Output of a DFT surrogate for materials that may not exist (not simulated directly)

| Crystal | Symmetry | Functional | Debye temperature [K] |
|---|---|---|---|
| HoRh4Si2 | Pnma | ML-DFT (r2SCAN) | 377 |
| Ca3Si2P4 | P21/c | ML-DFT (r2SCAN) | 492 |
| Ca5TaAu4F2 | Amm2 | ML-DFT (r2SCAN) | 211 |
| Mg4PdAg2Cu | R-3m | ML-DFT (r2SCAN) | 311 |